# ML estimates for materials that may not exist (not calculations)

When Re$_2$Al$_3$ (P4$_2$/mnm) is calculated with ML-r2SCAN, the F$_{vib}$ including zero-point energy at 200 K is 29.3 meV atom⁻¹.